Crystal; Space group; System; Theory; Mean κ_lat at 300 K with no phonon–isotope scattering (r2SCAN phonon BTE) [W/m·K]
ZnGa2SnN4; Pnnm; temperature: 300; ML-r2SCAN+rVV10; 59
Ba4Mg7Zn7In2Se19; P2/m; temperature: 300; ML-r2SCAN+rVV10; 0.69